A machine-learned model estimated all of the following values to approximate the stated functional; they are not calculations or measurements. Some random noise has been added.

The estimated DFT-r2SCAN prediction for the segregation energy (best interface site versus semiconductor bulk, negative values favour pile-up) of germanium substituting for Si at the interface of Ir2Si (Co2Si type) on Si (111) (remark: an idealized interface) is -0.36 eV.
For a system consisting of the complex formed when one platinum atom in an interstitial position joins a vacancy decorated with two B on adjacent substitutional sites in diamond-cubic Ge (Fd-3m), the estimated DFT-HSE06 interstitial binding energy (relative to the existing neutral cluster and a distant neutral interstitial, positive if bound) is 4.4 eV.
If you need the binding energy E_b for neutral defects (positive if bound) for the (Li_i + V_S) complex in zinc-blende ZnS (F-43m, #216), estimated DFT-HSE06 gives 2.0 eV.
The estimated DFT-HSE06 result for the binding energy (positive if they attract) (between neutral defects) of the Ni_Si–Mg_Ge center in zinc-blende Si₀.₅Ge₀.₅ (atomically ordered alloy) is 1.07 eV.
Next is a chromium-for-gallium substitution paired with a palladium-for-gallium substitution in zinc-blende GaSb (No. 216), where estimated DFT-HSE06 puts the E_b for neutral defects (positive means attraction) at about 0.3 eV.
For the sequential binding energy (energy with which the preformed neutral cluster holds one further neutral interstitial) of germanium containing sulfur at an interstitial site attached to the SnV cluster, estimated DFT-HSE06 yields 2.9 eV.
The estimated DFT-HSE06 number for the neutral-interstitial binding energy of the Ru_i defect attached to a dopant-vacancy complex of composition N3V in diamond cubic Si (Fd-3m) is 2.2 eV.
The estimated DFT-r2SCAN relaxed separation work (lower of the values for leaving the impurity on the film or on the substrate) for Os (0001) deposited over 10.7 atoms of oxygen per square nanometre on ReB2 (11-20) (rhenium diboride structure) (remark: not checked against measurements) is 1.4 J m-2.
